Within ML-DFT-r2SCAN, the amorphous ZrO2–Hf3Cr interface (remark: a learned potential made the glass) is found to have an unrelaxed work of separation of 4.35 J/m^2.